Neural-network predictions (not simulated directly):

We ran ML-r2SCAN+rVV10 on C$_{9}$H$_{27}$B$_{4}$ (R$\bar{3}$) and found that its effective mass of holes is 13.1 m₀. We ran ML-r2SCAN+D3 on amorphous Te$_{52}$Si$_{19}$As$_{13}$Ge$_{9}$Se$_{7}$ (remark: a learned potential made the glass) and found that its energy of formation (E$_{form}$) is 0.02 eV atom⁻¹. When the interface between YSe and ZnO (0001) is calculated with ML-r2SCAN with HSE06 band edges (remark: this method failed a lab check), the electron barrier height is -0.17 eV. We ran ML-r2SCAN on Ir$_{2}$K$_{6}$O$_{9}$ (Cmcm) (remark: without LO-TO splitting) and found that its highest phonon wavenumber at q = 0 (without LO–TO splitting) is 792 1/cm.